Approximate values: calculated results with some random noise added.

When the interface of Si0.5Ge0.5 on Si(111) (remark: the alloy is an ordered stand-in) is treated with approximate HSE06, the valence band offset (Si0.5Ge0.5 less Si) is 0.36 eV.
Approximate HSE06 | the interface of AlN on GaN(0001) | valence band offset (AlN less GaN) | about -0.6 eV
We consider the junction between the AlN layer and the underlying (0001)-oriented GaN, for which the approximate HSE06 valence band offset (AlN less GaN) is -0.54 eV.
Note on the GaP/Si(001) heterointerface: valence band offset (GaP less Si) with approximate r²SCAN is -0.74 eV.
For the junction between the In₀.₅Ga₀.₅As layer and the underlying (001)-oriented InP, the valence band offset (In0.5Ga0.5As less InP) at the approximate r²SCAN level of theory is 0.2 eV.
The value we adopt for the approximate HSE06 valence band offset (AlN less GaN) of the interface of AlN on GaN(0001) is about -0.3 eV.
Question: For the Si₀.₅Ge₀.₅/Si(111) heterointerface (remark: the alloy is an ordered stand-in), what is the valence band offset (Si0.5Ge0.5 less Si) in approximate HSE06? Answer: about 0.57 eV.
In the approximate HSE06 description of the interface of In0.5Al0.5P on In0.5Ga0.5P(001), the valence band offset (In0.5Al0.5P less In0.5Ga0.5P) is -0.1 eV.
Density functional theory with approximate r²SCAN puts the valence band offset (Ge less Si) for the Ge/Si(111) interface at about 0.91 eV.
Approximate HSE06 | the interface of AlN on GaN(0001) | valence band offset (AlN less GaN) | about -0.26 eV
If approximate HSE06 is used for the junction between the In₀.₂₅Ga₀.₇₅N layer and the underlying (0001)-oriented GaN, the resulting valence band offset (In0.25Ga0.75N less GaN) is 0.27 eV.
Note that the approximate HSE06 valence band offset (In0.25Ga0.75N less GaN) for the junction between the In₀.₂₅Ga₀.₇₅N layer and the underlying (0001)-oriented GaN is about 0.3 eV.
Evaluating the valence band offset (Ge less Si) for the Ge/Si(110) interface with approximate r²SCAN gives 1.06 eV.
Note that the approximate r²SCAN valence band offset (In0.5Al0.5P less In0.5Ga0.5P) for the interface of In0.5Al0.5P on In0.5Ga0.5P(001) is -0.1 eV.
The valence band offset (In0.5Al0.5As less In0.5Ga0.5As) that approximate HSE06 assigns to the junction between the In₀.₅Al₀.₅As layer and the underlying (001)-oriented In₀.₅Ga₀.₅As is -0.4 eV.
For the Ge/Si(111) interface, the valence band offset (Ge less Si) at the approximate HSE06 level of theory is 1.0 eV.
Within approximate HSE06, the valence band offset (AlAs less GaAs) for the interface of AlAs on GaAs(001) comes to -0.36 eV.
Modelling the junction between the Al₀.₂₅Ga₀.₇₅As layer and the underlying (001)-oriented GaAs with approximate r²SCAN, one finds that the valence band offset (Al0.25Ga0.75As less GaAs) is -0.04 eV.
